Surrogate-model predictions

- P4/mmm MnGa(001) on Pm-3n Cr3Si(100): surrogate r2SCAN+rVV10 work of separation 4.4 J/m²
- P-3m1 CaMg2Bi2 (10-11)/Fd-3m Si (100): surrogate r2SCAN+rVV10 work of separation 0.89 J/m²
- Ni (111) bonded to TaN-terminated ε-TaN-type TaN (0001): surrogate r2SCAN+rVV10 (remark: this method has passed no lab check, and failed one on pairs that react) work of separation 2.8 J/m²
- Fd-3m HfMo2 (100)/Pm-3m SrMg (100): surrogate r2SCAN+rVV10 work of separation 2.85 J/m²
- Ga(010) on Y2SiO5(001) (X2 oxyorthosilicate structure): surrogate r2SCAN+rVV10 (remark: this method failed a lab check: a work of adhesion's change between two substrates) work of separation 0.92 J/m²
- Fm-3m CdF2 (111)/Fd-3m Si (100): surrogate r2SCAN+rVV10 work of separation 1.31 J/m²
- Pnma PtSi(011) on P-62m Pd2Ge(10-10): surrogate r2SCAN+rVV10 work of separation 2.75 J/m²
- Fm-3m Ag (110)/I4/mmm Rb2HgO2 (001): surrogate r2SCAN+rVV10 (remark: this method failed a lab check: work of separation) work of separation 0.49 J/m²
- Im-3m Nb(110) on R32 Ga7Te10(01-12): surrogate r2SCAN+rVV10 (remark: this method failed a lab check: work of separation) work of separation 2.44 J/m²
- F-43m InAs (111)A/R3m Sb2TeSe2 (0001): surrogate r2SCAN+rVV10 work of separation 0.25 J/m²
- Cmcm ZrSi2 (021)/Cmcm Pd3S (001): surrogate r2SCAN+rVV10 work of separation 2.9 J/m²
- Im-3m K (111)/Pm-3m VIr3 (100): surrogate r2SCAN+rVV10 work of separation 1.46 J/m²